Surrogate-model predictions

[surrogate DFT-HSE06] diamond cubic Si (space group Fd-3m), Ga on Si's site next to interstitial Be (remark: shallow levels aren't counted): transition level ε(+/-) measured down from the CBM = 0.06 eV
[surrogate DFT-HSE06] monoclinic ZrO2 (space group P21/c), Ba on Zr's site next to Hf on Zr's site (remark: shallow levels aren't counted): transition level ε(2+/+) measured down from the CBM = 4.93 eV
[ML-DFT-HSE06] α-quartz O2Si, Zn_Si–As_O pair (remark: shallow levels aren't counted): transition level ε(4+/3+) measured down from the CBM = 7.72 eV